Machine-learning estimates, not calculations

[ML-estimated r2SCAN+rVV10] cubic ThO2(110) on top of ilmenite-type CaSnO3(01-12): work of separation = 1.4 J/m²
[ML-estimated r2SCAN+rVV10] hexagonal TaB2(10-12) on top of orthorhombic Zr3AlN(001): work of separation = 3.7 J/m²
[ML-estimated r2SCAN+rVV10] cubic SrTl(100) on top of rutile-type IrO2(100): work of separation = 3.5 J/m²
[ML-estimated r2SCAN+rVV10] Cmce KO(010) on P-4m2 Ga2AsP(100) [zincblende (110)]: work of separation = 0.5 J/m²
[ML-estimated r2SCAN+rVV10] Ti(0001)/orthorhombic perovskite-structured NaTaO3(001) (remark: this method failed a lab check: a work of adhesion's change between two substrates): work of separation = 2.6 J/m²
[ML-estimated r2SCAN+rVV10] tetragonal Nb4N5(100) on top of body-centered cubic V(110): work of separation = 4.3 J/m²
[ML-estimated r2SCAN+rVV10] tetragonal CoSn2(110) on top of monoclinic NbAs2(20-1): work of separation = 1.6 J/m²
[ML-estimated r2SCAN+rVV10] HfO2(010) (Pbca) on top of orthorhombic Gd3NbO7(010): work of separation = 2.1 J/m²
[ML-estimated r2SCAN+rVV10] tetragonal Ta2Ni(211) on top of hexagonal NbAu2(10-11): work of separation = 4.1 J/m²